Neural-network predictions (not calculations).

ML-r²SCAN run on Ti4NiCu [Cmmm, orthorhombic] finished: θ_CW = 57 K
ML-r²SCAN run on Sc4IrAu2Zn [R-3m] finished: hyperbolic window width = 0.000 eV
an ML model of an independent-particle absorption spectrum (r2SCAN+rVV10, shifted to HSE06's gap) run on BaCu2O2 [I41/amd, tetragonal] finished: refractive index at a wavelength of 589 nm = 2.36
ML-r²SCAN run on La2ScInO6 [P21/c] finished: lattice vibrational free energy at 600 K = -76 meV atom⁻¹
ML-r²SCAN run on LaBiCu2O2S2 [P4mm] finished: max. thickness-shear k² = 19.0 %
ML-r²SCAN run on Si2Pt9Ag [P4/mmm, tetragonal] finished: interband contribution to ε_2 at 3 eV = 16.5
ML-r²SCAN run on Y2Ga3Au [R-3m, rhombohedral] finished: interband contribution to ε_2 at 1 eV = 29.8
ML-r²SCAN run on LaScRh10 [Pmmm, orthorhombic] finished: interband contribution to ε_2 at 3 eV = 15.4
ML-r2SCAN+U run on Cs3Fe3Sn4Ge2O18 [I41/a, tetragonal] finished: hole DOS mass m_dh = 8.6 mₑ
ML-r²SCAN run on Zn6NbW2 [C2/m, monoclinic] finished: ε″(633 nm) = 23.7
ML-r2SCAN+U run on SnCo2(AsO4)2 [P21/c, monoclinic] finished: lattice vibrational free energy at 1000 K = -209 meV atom⁻¹
ML-r²SCAN run on Au3B [P6322] finished: E_form (SOC) = 0.16 eV per atom